# Approximate values from a learned model (not first-principles results)

ZrNi3 on Ge(001) by ML-r²SCAN with HSE06 band edges (remark: this method failed a lab check) → n-SBH 0.43 eV
V2H/SiGe(110) stack by ML-r²SCAN with HSE06 band edges (remark: this method failed a lab check) → n-SBH 0.62 eV
Zr2Ag/Ge(001) stack by ML-r²SCAN with HSE06 band edges (remark: this method failed a lab check) → n-SBH 0.42 eV
RuGa/N-terminated diamond(001) stack by ML-r²SCAN with HSE06 band edges (remark: this method failed a lab check) → n-SBH 3.34 eV
VZn3/diamond(001) stack by ML-r²SCAN with HSE06 band edges (remark: this method failed a lab check) → n-SBH 4.18 eV
Mo2N/GaN(000-1) stack by ML-r²SCAN with HSE06 band edges (remark: this method failed a lab check) → n-SBH 1.37 eV
Mg2Y/Ge(111) stack by ML-r²SCAN with HSE06 band edges (remark: this method failed a lab check) → n-SBH 0.41 eV
PdSb/c-BN(001) stack by ML-r²SCAN with HSE06 band edges (remark: this method failed a lab check) → n-SBH 3.32 eV